A fitted model's guesses for possibly hypothetical materials (not first-principles results).

1. monoclinic La5NS4Te2(221) slab (space group C2/m): ML-r2SCAN meta-GGA VBM depth below vacuum 4.78 eV